ML-r²SCAN predicts that La4Ti3O12 in I212121 has a hole Frohlich coupling of 5.0.

ML-r2SCAN+rVV10 and r2SCAN predicts that ordered Si0.25Ge0.75Ag2S2O in C2 has a hole Frohlich coupling of 2.10.

ML-r2SCAN+rVV10 and r2SCAN predicts that LaBe21Si7Bi3Sb14Te20 in P-1 has a hole Frohlich coupling of 0.230.

ML-r2SCAN+rVV10 and r2SCAN gives Bi2BaO4 in C2/m a hole Frohlich coupling of 5.1.

ML-r2SCAN+rVV10 and r2SCAN gives HoO2H2Br in P2_1/m a hole Frohlich coupling of 3.9.

ML-r²SCAN gives PbCaTeO6 in P312 a hole Frohlich coupling of 5.7.

ML-r2SCAN+rVV10 and r2SCAN predicts that bismuth bromide in C2/m has a hole Frohlich coupling of 5.0.

ML-r²SCAN predicts that K10Tb3AsF24 in P-1 has a hole Frohlich coupling of 30.8.

ML-r²SCAN gives In6Zn2SrS12 in Cm a hole Frohlich coupling of 2.82.

ML-r²SCAN predicts that PrIn2S4F in P4/mmm has a hole Frohlich coupling of 2.23.

ML-r2SCAN+rVV10 and r2SCAN gives Sr2Mg4Cd14Te5S15 in R-3m a hole Frohlich coupling of 1.86.

ML-r2SCAN+rVV10 and r2SCAN gives ordered MgSnSb0.5P1.5 in C2 a hole Frohlich coupling of 0.260.

ML-r²SCAN predicts that Al2MgBaO5 in P2_1/c has a hole Frohlich coupling of 10.5.

ML-r2SCAN+rVV10 and r2SCAN predicts that PbMo2O11Se2 in P-1 has a hole Frohlich coupling of 5.0.

ML-r2SCAN+rVV10 and r2SCAN gives ordered Cs0.5K0.5CaSb in P4mm a hole Frohlich coupling of 4.1.

ML-r2SCAN+rVV10 and r2SCAN predicts that WSiS4 in P-6m2 has a hole Frohlich coupling of 0.0264.

ML-r²SCAN predicts that NaC2O3As2H3 in P-1 has a hole Frohlich coupling of 3.8.

ML-r2SCAN+rVV10 and r2SCAN gives AgInY4S8 in C2 a hole Frohlich coupling of 2.17.

ML-r²SCAN predicts that magnesium selenate in I4_1/amd has a hole Frohlich coupling of 6.4.

ML-r²SCAN gives niobium pentoxide in Cmcm a hole Frohlich coupling of 3.7.

ML-r²SCAN gives AgTeO3 in R-3 a hole Frohlich coupling of 3.4.

ML-r2SCAN+rVV10 and r2SCAN predicts that HfS2O8 in R-3m has a hole Frohlich coupling of 9.8.

ML-r²SCAN gives NbBaCu2Se4 in I-4 a hole Frohlich coupling of 1.67.

ML-r2SCAN+rVV10 and r2SCAN predicts that BaNaP in P-62m has a hole Frohlich coupling of 1.21.

ML-r2SCAN+rVV10 and r2SCAN gives CsLi4YZn4S8 in P21/c a hole Frohlich coupling of 2.75.

ML-r²SCAN predicts that barium metavanadate in P2_1/c has a hole Frohlich coupling of 4.8.

ML-r2SCAN+rVV10 and r2SCAN gives lithium pertechnetate in I-4 a hole Frohlich coupling of 6.8.

ML-r2SCAN+rVV10 and r2SCAN predicts that CaRb2Cl4 in I4/mmm has a hole Frohlich coupling of 14.6.

ML-r²SCAN predicts that MgO2 in Im-3m has a hole Frohlich coupling of 5.0.

ML-r2SCAN+rVV10 and r2SCAN gives InMg2CuTe4 in I-42m a hole Frohlich coupling of 0.58.

ML-r2SCAN+rVV10 and r2SCAN predicts that LaRaPTe in R3m has a hole Frohlich coupling of 1.37.

ML-r²SCAN predicts that La2RbSi4H3N2O10 in Imm2 has a hole Frohlich coupling of 9.4.